Estimated by a model fitted to DFT

{"formula": "tetragonal TlInSe2 (100) on hexagonal ZnO (10-10)", "xc": "ML-estimated r²SCAN+rVV10", "work of separation W_sep [J m⁻²]": 0.47}
{"formula": "cubic InSb (110) on rhombohedral GaBO3 (10-11)", "xc": "ML-estimated r²SCAN+rVV10", "work of separation W_sep [J m⁻²]": 0.44}